Within ML-r²SCAN+rVV10 with HSE06 band edges, a MoSi2 (101) contact on Tl2O (0001) (remark: this method failed a lab check) is found to have an n-type Schottky barrier height of -0.14 eV. an In (110) contact on CaI2 (0001) was studied in ML-r²SCAN+rVV10 with HSE06 band edges (remark: this method failed a lab check), where its n-type Schottky barrier height equals 1.25 eV. Within ML-r²SCAN+rVV10 with HSE06 band edges, Fm-3m Co(111) on Ibam Ba2ZnBi2(010) (remark: this method failed a lab check) is found to have an n-type Schottky barrier height of 0.01 eV. Within ML-r²SCAN+rVV10 with HSE06 band edges, a MgAg (110) contact on ZnGeN2 (010) (remark: this method failed a lab check) is found to have an n-type Schottky barrier height of 1.37 eV. a Zr (0001) contact on Cu2CdSnTe4 (001) was studied in ML-r²SCAN+rVV10 with HSE06 band edges (remark: this method failed a lab check), where its n-type Schottky barrier height equals 0.33 eV. I4/mcm Ta2B(101) on I-42d SiO2(101) was studied in ML-r²SCAN+rVV10 with HSE06 band edges (remark: this method failed a lab check), where its n-type Schottky barrier height equals 2.71 eV. a LiGa (111) contact on ScAlO3 (100) was studied in ML-r²SCAN+rVV10 with HSE06 band edges (remark: this method failed a lab check), where its n-type Schottky barrier height equals 2.00 eV. Within ML-r²SCAN+rVV10 with HSE06 band edges, an YPt2 (110) contact on SrHfO3 (010) (remark: this method failed a lab check) is found to have an n-type Schottky barrier height of 1.83 eV. C2/m CuAl(001) on F-43m AlSb(110) was studied in ML-r²SCAN+rVV10 with HSE06 band edges (remark: this method failed a lab check), where its n-type Schottky barrier height equals 0.98 eV. Within ML-r²SCAN+rVV10 with HSE06 band edges, Pm-3m CoAl(111) on I41/a AgTcO4(001) (remark: this method failed a lab check) is found to have an n-type Schottky barrier height of 0.16 eV. an Au (100) contact on Ca2SnO4 (111) was studied in ML-r²SCAN+rVV10 with HSE06 band edges (remark: this method failed a lab check), where its n-type Schottky barrier height equals 1.92 eV. a ThN (100) contact on AgLaOS (001), lattice match 4 was studied in ML-r²SCAN+rVV10 with HSE06 band edges (remark: this method failed a lab check), where its n-type Schottky barrier height equals 0.22 eV. a Ca (100) contact on BaCO3 (100) was studied in ML-r²SCAN+rVV10 with HSE06 band edges (remark: this method failed a lab check), where its n-type Schottky barrier height equals 0.91 eV. a TiRu (100) contact on BaWO4 (001) was studied in ML-r²SCAN+rVV10 with HSE06 band edges (remark: this method failed a lab check), where its n-type Schottky barrier height equals 1.20 eV. Within ML-r²SCAN+rVV10 with HSE06 band edges, an IrO2 (101) contact on Bi2O2Te (101) (remark: this method failed a lab check) is found to have an n-type Schottky barrier height of -0.29 eV. an YGe (010) contact on LiH (100), lattice match 2 was studied in ML-r²SCAN+rVV10 with HSE06 band edges (remark: this method failed a lab check), where its n-type Schottky barrier height equals 0.82 eV. Within ML-r²SCAN+rVV10 with HSE06 band edges, a hexagonal La (0001) contact on MoO3 (100) (remark: this method failed a lab check) is found to have an n-type Schottky barrier height of 0.15 eV. a Pt (100) contact on Zr3GeO8 (103) was studied in ML-r²SCAN+rVV10 with HSE06 band edges (remark: this method failed a lab check), where its n-type Schottky barrier height equals 2.82 eV. a RuAl (110) contact on Ca2PI (0001) was studied in ML-r²SCAN+rVV10 with HSE06 band edges (remark: this method failed a lab check), where its n-type Schottky barrier height equals 1.02 eV. an Ir2P (111) contact on CaZrO3 (001) was studied in ML-r²SCAN+rVV10 with HSE06 band edges (remark: this method failed a lab check), where its n-type Schottky barrier height equals 2.30 eV. an Y3Ge5 (011) contact on BaZnOS (010) was studied in ML-r²SCAN+rVV10 with HSE06 band edges (remark: this method failed a lab check), where its n-type Schottky barrier height equals 0.82 eV. I4/mmm WSi2(101) on P4/nmm CaHI(001) was studied in ML-r²SCAN+rVV10 with HSE06 band edges (remark: this method failed a lab check), where its n-type Schottky barrier height equals 2.04 eV. Within ML-r²SCAN+rVV10 with HSE06 band edges, a 1T'-MoTe2 (001) contact on YCuO2 (11-20), lattice match 3 (remark: this method failed a lab check) is found to have an n-type Schottky barrier height of 3.12 eV. a Nb4AlC3 (0001) contact on SrSe (100) was studied in ML-r²SCAN+rVV10 with HSE06 band edges (remark: this method failed a lab check), where its n-type Schottky barrier height equals 0.14 eV.